{"formula": "Nb-Zn-Ni compound NbZnNi", "sg": "Imma, no. 74", "xc": "ML-r2SCAN", "mean interband ε2 from 800 to 2500 nm": 49}
{"formula": "La6In2PdN (lanthanum indium palladium nitride)", "sg": "Fm-3m, no. 225", "xc": "ML-r²SCAN+rVV10", "mean interband ε2 from 800 to 2500 nm": 31}
{"formula": "Y4SbN2Se", "sg": "P-6m2, no. 187", "xc": "ML-r2SCAN", "mean interband ε2 from 800 to 2500 nm": 21}
{"formula": "Sr-Pt-Al compound SrPt2Al9", "sg": "I4_1/amd, no. 141", "xc": "ML-r2SCAN", "mean interband ε2 from 800 to 2500 nm": 63}